A fitted model's guesses for possibly hypothetical materials (not first-principles results):

Y$_{3}$Ge$_{2}$Se (space group P4, #75)
functional: ML-r²SCAN+rVV10
transverse contraction ratio: 0.27

SnMoO$_{3}$ (space group P2$_{1}$/c, #14)
functional: ML-r²SCAN+U
transverse contraction ratio: 0.25

NiAl$_{7}$ (space group Fm$\bar{3}$m, #225)
functional: ML-r2SCAN
transverse contraction ratio: 0.29

Ho7Pt3 (space group P63mc)
functional: ML-r2SCAN
transverse contraction ratio: 0.37

NbPtGe2 (space group Cmcm)
functional: ML-r2SCAN
transverse contraction ratio: 0.33

YbTi$_{2}$GaF$_{8}$ (space group I$\bar{4}$m2, #119)
functional: ML-r2SCAN
transverse contraction ratio: 0.39

SrZnCu (space group Imma, #74)
functional: ML-r2SCAN
transverse contraction ratio: 0.33

Mg5IrPt5Zn (space group Imm2)
functional: ML-r2SCAN
transverse contraction ratio: 0.32

LaNi$_{13}$ (space group Fm$\bar{3}$c, #226)
functional: ML-r2SCAN
transverse contraction ratio: 0.30

AlRh$_{7}$ (space group Fm$\bar{3}$m, #225)
functional: ML-r2SCAN
transverse contraction ratio: 0.27

Ni$_{2}$Ga$_{3}$Ge (space group Fd$\bar{3}$m, #227)
functional: ML-r2SCAN
transverse contraction ratio: 0.32

Rh$_{4}$SiP (space group R$\bar{3}$m, #166)
functional: ML-r2SCAN
transverse contraction ratio: 0.35

YAuAl$_{3}$ (space group I4mm, #107)
functional: ML-r2SCAN
transverse contraction ratio: 0.28

Zr3MnPd2 (space group P4/mmm)
functional: ML-r2SCAN
transverse contraction ratio: 0.36

Y2Hf2Mg3 (space group R-3m)
functional: ML-r2SCAN
transverse contraction ratio: 0.26

Sc$_{2}$GeSe$_{5}$ (space group C2/m, #12)
functional: ML-r²SCAN+rVV10
transverse contraction ratio: 0.26

Cd$_{2}$Sc$_{2}$O$_{5}$ (space group Ima2, #46)
functional: ML-r2SCAN
transverse contraction ratio: 0.35

MnCo$_{2}$Y$_{8}$ (space group I$\bar{4}$2m, #121)
functional: ML-r2SCAN
transverse contraction ratio: 0.30

Mg$_{3}$Ag$_{4}$Pd$_{24}$Rh (space group P$\bar{3}$m1, #164)
functional: ML-r2SCAN
transverse contraction ratio: 0.36

Al$_{11}$Zn$_{2}$SiMo$_{6}$Ir$_{12}$ (space group Pm, #6)
functional: ML-r2SCAN
transverse contraction ratio: 0.29

Ca$_{3}$Bi (space group I$\bar{4}$, #82)
functional: ML-r2SCAN
transverse contraction ratio: 0.25

MoMnCo6 (space group P4/mmm)
functional: ML-r2SCAN
transverse contraction ratio: 0.26

RbZr$_{2}$FeRuS$_{6}$ (space group Fd$\bar{3}$m, #227)
functional: ML-r2SCAN
transverse contraction ratio: 0.30

Nb$_{2}$ZnSb$_{3}$ (space group P$\bar{4}$m2, #115)
functional: ML-r2SCAN
transverse contraction ratio: 0.24

Ir$_{2}$RhTe$_{6}$ (space group P$\bar{3}$1m, #162)
functional: ML-r²SCAN+rVV10
transverse contraction ratio: 0.30

CoMg$_{2}$O$_{3}$(O$_{2}$) (space group C2/m, #12)
functional: ML-r²SCAN+U
transverse contraction ratio: 0.32

Ge$_{10}$H$_{12}$MnNb$_{2}$O$_{8}$S$_{2}$ (space group P2$_{1}$/c, #14)
functional: ML-r²SCAN+rVV10
transverse contraction ratio: 0.25

Fe$_{3}$TlP$_{4}$ (space group Pm, #6)
functional: ML-r2SCAN
transverse contraction ratio: 0.18

MgIn2VO6 (space group P1)
functional: ML-r²SCAN+U
transverse contraction ratio: 0.30

YbCo$_{6}$GeIrPd (space group Fmm2, #42)
functional: ML-r2SCAN
transverse contraction ratio: 0.34

Sc3PdAg2 (space group P4/mmm)
functional: ML-r2SCAN
transverse contraction ratio: 0.34

La$_{3}$Ag$_{2}$Au (space group Cmmm, #65)
functional: ML-r2SCAN
transverse contraction ratio: 0.36